# Properties predicted by machine learning for materials that may not exist (not simulated directly)

InAs/Cd0.4375Mg0.5625S0.375Se0.625 on GaAs(110)
functional: ML-HSE06 + spin-orbit coupling
remark: this method failed a lab check
conduction-band offset (Cd$_{0.4375}$Mg$_{0.5625}$S$_{0.375}$Se$_{0.625}$ minus InAs): 0.58 eV

junction between Zn$_{x}$Mg$_{1-x}$Te (x = 0.3125) and Al$_{x}$Ga$_{1-x}$Sb (x = 0.25) on InP(001)
functional: ML-HSE06 + spin-orbit coupling
remark: this method failed a lab check
conduction-band offset (Al$_{0.25}$Ga$_{0.75}$Sb minus Zn$_{0.3125}$Mg$_{0.6875}$Te): -0.29 eV

CdSe/In0.5625Ga0.4375As0.75Sb0.25 on InAs0.625P0.375(001)
functional: ML-HSE06 + spin-orbit coupling
remark: this method failed a lab check
conduction-band offset (In$_{0.5625}$Ga$_{0.4375}$As$_{0.75}$Sb$_{0.25}$ minus CdSe): -0.02 eV

junction between Al$_{x}$Ga$_{1-x}$Sb (x = 0.625) and Si$_{1-x}$Ge$_{x}$ (x = 0.21875) on Ge(110)
functional: ML-HSE06 + spin-orbit coupling
remark: this method failed a lab check
conduction-band offset (Si$_{0.78125}$Ge$_{0.21875}$ minus Al$_{0.625}$Ga$_{0.375}$Sb): 0.07 eV

junction between In$_{x}$Al$_{1-x}$N (x = 0.125) and In$_{x}$Ga$_{1-x}$N (x = 0.0625) on GaN(10$\bar{1}$0)
functional: ML-HSE06 + spin-orbit coupling
remark: this method failed a lab check
conduction-band offset (In$_{0.0625}$Ga$_{0.9375}$N minus In$_{0.125}$Al$_{0.875}$N): -0.67 eV

In0.8125Ga0.1875P/ZnSe0.5Te0.5 on InP(110)
functional: ML-HSE06 + spin-orbit coupling
remark: this method failed a lab check
conduction-band offset (ZnSe$_{0.5}$Te$_{0.5}$ minus In$_{0.8125}$Ga$_{0.1875}$P): 0.60 eV

ZnO/In0.1875Al0.8125N on GaN(0001)
functional: ML-HSE06 + spin-orbit coupling
remark: this method failed a lab check
conduction-band offset (In$_{0.1875}$Al$_{0.8125}$N minus ZnO): 0.71 eV

Si0.71875Ge0.28125/Si0.4375Ge0.5625 on Si0.5Ge0.5(001)
functional: ML-HSE06 + spin-orbit coupling
remark: this method failed a lab check
conduction-band offset (Si$_{0.4375}$Ge$_{0.5625}$ minus Si$_{0.71875}$Ge$_{0.28125}$): 0.26 eV